- DySc2Si2 (dysprosium scandium silicide) (I4/mmm, #139): ML-r2SCAN meta-GGA enthalpy of formation -0.8 eV per atom